Values estimated by a neural network for possibly hypothetical materials (not first-principles results).

| Crystal | Space group | Method | Estimated energy band gap [eV] |
|---|---|---|---|
| Cr₂Fe₁₀Co₃Se₅ | P2/c | ML-DFT-r2SCAN | 0.0 |